A fitted model's guesses (not simulated directly).

Task: estimate the ML-hybrid DFT (HSE06) result for Ag2 Cl8 Ir1 Rb1 (space group P-1).
Answer: estimated band gap 0.12 eV

Q: What does ML-r2SCAN+rVV10 give for TaMoSe₄ in bilayer form (remark: this method failed a lab check)?
A: The work of separation is 0.368 J/m².

Task: estimate the ML-r2SCAN+rVV10 result for a Mg4 Se1 Te3(114) slab (space group P-4m2).
Answer: surface energy 0.51 J/m²

Q: What does ML-r2SCAN+rVV10 give for orthorhombic Cs₂P₃(111)/tetragonal copper gallium telluride (110) (remark: this method failed a lab check)?
A: The work of separation is 0.37 J/m².

Task: estimate the ML-r2SCAN+rVV10 result for amorphous Al74Hf26 oxynitride with 44% N (remark: a learned potential made the glass).
Answer: density 5.33 g/cm³

Task: estimate the ML-DFT (r2SCAN) result for the amorphous silica–Cu₃Hf interface (remark: a learned potential made the glass).
Answer: unrelaxed work of separation 0.96 J/m²

Task: estimate the ML-r2SCAN+rVV10 with HSE06 band edges result for the titanium disilicide (010) (Cmcm)/cubic aluminum arsenide (110) interface (remark: this method failed a lab check).
Answer: electron barrier 0.97 eV

Q: What does ML-DFT (r2SCAN) give for the amorphous alumina–Zr₃Pd interface (remark: a learned potential made the glass)?
A: The unrelaxed work of separation is 3.32 J/m².

Q: What does ML-r2SCAN+rVV10 give for S2 Se6 Ta4 Ti1 (space group P-4) (remark: without LO-TO splitting)?
A: The top optical phonon is 382 cm⁻¹.

Task: estimate the ML-RPBE result for a Rh1 Si3 Tb1(11-20) slab (space group R3c).
Answer: adsorption energy of COOH by RPBE -1.14 eV

Task: estimate the ML-r2SCAN+rVV10 result for Ag1 Ba1 F1 Te1 (space group P4/nmm) (remark: without LO-TO splitting).
Answer: top optical phonon 236 cm⁻¹

Q: What does ML-HSE06+D3 give for Al2 Ba1 Te4 (space group R-3m)?
A: The estimated band gap is 0.95 eV.

Q: What does ML-DFT (r2SCAN) give for Mg2 Pt5 Rh1 (space group Pbam)?
A: The bulk modulus is 201 GPa.

Q: What does ML-DFT (r2SCAN) give for the amorphous hafnium silicate–largely disordered AgPb interface (remark: a learned potential made the glass; this method failed a lab check)?
A: The effective work function is 4.18 eV.

Q: What does ML-r2SCAN, averaged at 300 K, over all directions give for Al3 Ba2 Li3 S10 Zn2 (space group P2₁)?
A: The mean hole mass is 2.03 mₑ.

Task: estimate the ML-r2SCAN+rVV10 result for the bismuth(0001)–Al₂SiO₅(101) (andalusite structure) interface (remark: this method failed a lab check).
Answer: work of separation 0.28 J/m²

Task: estimate the ML-DFT (r2SCAN) result for DyCu2Ga3 (space group P6/mmm).
Answer: plasma energy in r2SCAN 5.11 eV

Q: What does ML-r2SCAN+rVV10 with HSE06 band edges give for rhombohedral KLaO₂(10-14) on top of orthorhombic SrSi₆N₈(010), lattice match 3?
A: The valence offset (film less substrate) is -0.87 eV.

Task: estimate the ML-DFT (r2SCAN) result for amorphous La69Si17Sc14 oxide (remark: a learned potential made the glass).
Answer: formation energy -3.47 eV/atom

Q: What does ML-HSE06 + SOC give for the In₀.₈₇₅Al₀.₁₂₅As₀.₂₅P₀.₇₅/Al₀.₇₅Ga₀.₂₅As₀.₅P₀.₅ heterojunction, strained to GaAs (001) (remark: this method failed a lab check)?
A: The electron barrier from the first layer into the second is 0.13 eV.

Task: estimate the ML-r2SCAN+rVV10 result for amorphous Ti67Zr15Co9W9 oxide (remark: a learned potential made the glass).
Answer: Young's modulus 111 GPa

Q: What does ML-DFT (r2SCAN) give for a Hg2 Ho2 Mg1 S6(3-1-21) slab (space group R3)?
A: The surface energy is 0.52 J/m².

Task: estimate the ML-DFT (r2SCAN) result for Cu₂GeS₃ (copper germanium sulphide) (space group Imm2).
Answer: shear modulus 35.7 GPa

Q: What does ML-r2SCAN+rVV10 with HSE06 band edges give for the tantalum carbide (100)/1L hafnium disulfide contact (remark: this method failed a lab check)?
A: The electron barrier is 0.25 eV.